Machine-learning estimates, not calculations

film of Sr(101̄1) on PdSi(111) | ML-estimated r²SCAN+rVV10 | separation work 2 J m⁻²
Cmcm BaPd(111) on Pnnm In4Se3(100) | ML-estimated r²SCAN+rVV10 (remark: this method failed a lab check: work of separation) | separation work 1.5 J m⁻²
film of BaSnO₃(100) on Sr₃Sn₂O₇(100) | ML-estimated r²SCAN+rVV10 | separation work 2.9 J m⁻²
film of Pd₄S(100) on Ge₂ON₂(110) | ML-estimated r²SCAN+rVV10 (remark: this method failed a lab check: work of separation) | separation work 2.6 J m⁻²
P43212 Y2Ge2O7(001) on I4/mmm Ba2HfS4(001) | ML-estimated r²SCAN+rVV10 | separation work 0.9 J m⁻²
film of Be(0001) on GaSb(110) | ML-estimated r²SCAN+rVV10 (remark: this method failed a lab check: work of separation) | separation work 1.2 J m⁻²
P63/mmc Ti3SiC2(0001) on F-43m InP(111)B | ML-estimated r²SCAN+rVV10 (remark: this method failed a lab check: work of separation) | separation work 3.7 J m⁻²
P42/mnm SnO2(101) on Fm-3m Ba2MgWO6(111) | ML-estimated r²SCAN+rVV10 | separation work 1.5 J m⁻²
Ca(001) in contact with rhombohedral trifluoride-structured AlF₃(011̄2) | ML-estimated r²SCAN+rVV10 (remark: this method failed a lab check: a work of adhesion's change between two substrates) | ideal work of separation (W_sep) 1.1 J m⁻²
film of ZrOS(100) on Ba₂MgWO₆(100) | ML-estimated r²SCAN+rVV10 | separation work 2.3 J m⁻²
film of hexagonal C(0001) on AgGaTe₂(110) | ML-estimated r²SCAN+rVV10 (remark: this method failed a lab check: work of separation) | separation work 0.2 J m⁻²
film of TeO₂(100) on Li₂Te(111) | ML-estimated r²SCAN+rVV10 | separation work 1.1 J m⁻²
film of LaB₆(111) on CdF₂(111) | ML-estimated r²SCAN+rVV10 (remark: this method failed a lab check: work of separation) | separation work 0.9 J m⁻²
film of LaYO₃(110) on RbTmO₂(0001) | ML-estimated r²SCAN+rVV10 | separation work 0.6 J m⁻²
film of Rh(100) on KZnF₃(100) | ML-estimated r²SCAN+rVV10 (remark: this method failed a lab check: work of separation) | separation work 1.1 J m⁻²
P42/mnm RuO2(110) on R-3m CaCN2(01-12) | ML-estimated r²SCAN+rVV10 (remark: this method failed a lab check: work of separation) | separation work 1 J m⁻²
Fd-3m HfW2(100) on P63mc ZnO(11-20) | ML-estimated r²SCAN+rVV10 (remark: this method failed a lab check: work of separation) | separation work 3.4 J m⁻²
film of In₂Ge₂O₇(110) on Ag₂O(110) | ML-estimated r²SCAN+rVV10 | separation work 1 J m⁻²
film of TiH₂(112) on Ca₄P₂O(001) | ML-estimated r²SCAN+rVV10 (remark: this method failed a lab check: work of separation) | separation work 1.6 J m⁻²
Zn(0001) in contact with calcium hexaboride-structured YB₆(111) | ML-estimated r²SCAN+rVV10 (remark: this method has passed no lab check, and failed one on pairs that react) | ideal work of separation (W_sep) 1 J m⁻²
film of Nb₃Se₄(101̄0) on Au(110) | ML-estimated r²SCAN+rVV10 | separation work 1.5 J m⁻²
I-42m V3S(110) on P4/mmm BaNb4O6(001) | ML-estimated r²SCAN+rVV10 | separation work 1.9 J m⁻²
Ag(111) in contact with aluminium diboride-structured YB₂(101̄1) | ML-estimated r²SCAN+rVV10 (remark: this method has passed no lab check, and failed one on pairs that react) | ideal work of separation (W_sep) 2 J m⁻²
film of Ti₄O₅(001) on SiO₂(001) (I4̄2d) | ML-estimated r²SCAN+rVV10 (remark: this method failed a lab check: work of separation) | separation work 2.1 J m⁻²
Fm-3m Ag(111) on Pbca HfO2(011) | ML-estimated r²SCAN+rVV10 (remark: this method failed a lab check: work of separation) | separation work 0.9 J m⁻²
film of PtGe(001) on Y₂Si₂O₇(110) | ML-estimated r²SCAN+rVV10 (remark: this method failed a lab check: work of separation) | separation work 0.8 J m⁻²
film of HfB₂(0001) on Ge₄As₂Te₇(0001) | ML-estimated r²SCAN+rVV10 (remark: this method failed a lab check: work of separation) | separation work 2.3 J m⁻²
Fm-3m Pd(100) on R-3m Ba2NF(10-14) | ML-estimated r²SCAN+rVV10 (remark: this method failed a lab check: work of separation) | separation work 1.7 J m⁻²
Fm-3m LaBi(100) on Fm-3m ScS(100) | ML-estimated r²SCAN+rVV10 | separation work 0.6 J m⁻²
film of BaAg₅(112̄1) on Nb(100) | ML-estimated r²SCAN+rVV10 | separation work 2.5 J m⁻²
film of CoGe(110) on Mg(0001) | ML-estimated r²SCAN+rVV10 | separation work 2.1 J m⁻²
Ga(010) in contact with Mg-terminated cubic perovskite-structured KMgF₃(001) | ML-estimated r²SCAN+rVV10 (remark: this method failed a lab check: a work of adhesion's change between two substrates) | ideal work of separation (W_sep) 0.3 J m⁻²